Rough figures, taken from calculations and perturbed at random.

The entry for Pd(001) on BN(0001) (layered boron nitride structure) records the approximate r2SCAN+rVV10 with HSE06 band edges electron barrier height as about 3.37 eV.
Approximate r2SCAN+rVV10 with HSE06 band edges | Pt5Se4 (001) [P21/c] on a MgGeAs2 (110) [I-42d] substrate (remark: this method failed a lab check: a barrier's change between two metals on one substrate) | electron barrier height | 0.87 eV
For the barrier height for electrons going from SiGe3 to Ti0.8Nb0.2O2.1 for SiGe3 with an a-Ti0.8Nb0.2O2.1 overlayer (remark: a learned potential made the glass; this method failed its lab check), the approximate r2SCAN with hybrid band edges value is about 0.75 eV.
Estimated electron barrier height for ScB2 on 6H-SiC(0001) (remark: this method failed its lab check) (approximate r2SCAN with HSE06 band edges): about 1.11 eV.
Estimated electron barrier height for Fd-3m HfW2(110) on Fm-3m Cs2PbCl6(110) (remark: this method failed a lab check: a barrier's change between two metals on one substrate) (approximate r2SCAN+rVV10 with HSE06 band edges): about -0.36 eV.
For a system consisting of Sb (0001) on BAs (110), the approximate r2SCAN+rVV10 with HSE06 band edges electron barrier height is about 1.3 eV.
What does approximate r2SCAN+rVV10 with HSE06 band edges give for the electron barrier height of ZrNi3 (0001) [P63/mmc] on a ZrO2 (111) [Fm-3m] substrate (remark: this method failed a lab check: a barrier's change between two metals on one substrate)? about 1.3 eV.
Using approximate r2SCAN with HSE06 band edges, we find that the electron barrier height for PtGe2 on GaN(10-10) (remark: this method failed its lab check) is about 0.97 eV.
In this work, the electron barrier height for the AlP (001)/Na interface (remark: this method failed a lab check: a barrier's change between two contacts on one III–V crystal; this method failed a lab check: a barrier's change between two nitrides or other such compounds on Si or Ge) at the approximate r2SCAN with HSE06 band edges level is about 0.98 eV.
Note on P-6m2 TaN(10-10) on Fm-3m MgO(100) (remark: this method failed a lab check: a barrier's change between two metals on one substrate): electron barrier height with approximate r2SCAN+rVV10 with HSE06 band edges is about 4.0 eV.
Q: What is the approximate r2SCAN with HSE06 band edges electron barrier height for the GaAs (001)/ScGa3 interface (remark: this method failed its lab check)? A: 0.4 eV.
For Ag (111) [Fm-3m] on a Cu2GeS3 (010) [Cc] substrate (remark: this method failed a lab check: a barrier's change between two metals on one substrate), the electron barrier height at the approximate r2SCAN+rVV10 with HSE06 band edges level of theory is 0.7 eV.
Approximate r2SCAN+rVV10 with HSE06 band edges | Au (111) on corundum-structured In2O3 (01−12) | electron barrier height | about 0.55 eV
The electron barrier height obtained with approximate r2SCAN with HSE06 band edges for the 3C-SiC (001)/VP interface (remark: this method failed its lab check) is about 0.60 eV.
The approximate r2SCAN with HSE06 band edges electron barrier height for the O-terminated diamond (001)/Pd3B interface (remark: this method failed its lab check) is 1.76 eV.
The entry for the diamond (001)/ZrRuSi interface (remark: this method failed its lab check) records the approximate r2SCAN with HSE06 band edges electron barrier height as 3.65 eV.
For InTe (110) [Fm-3m] on a Cu2GeSe3 (010) [Cc] substrate (remark: this method failed a lab check: a barrier's change between two metals on one substrate), we find the approximate r2SCAN+rVV10 with HSE06 band edges electron barrier height to be about -0.25 eV.
